compound, symmetry, case, theory, result
Be3Mg3Te2S4, "I-4, No. 82", temperature: 300, ML-r2SCAN meta-GGA, mean lattice thermal conductivity with one isotope of each element at 300 K by the Boltzmann equation in r2SCAN 13 W/(m K)
Sn3Mn5Zr2Te5O30, "P42nm, No. 102", 300 K, ML-r2SCAN+U, isotopically pure lattice thermal conductivity 9 W/(m K)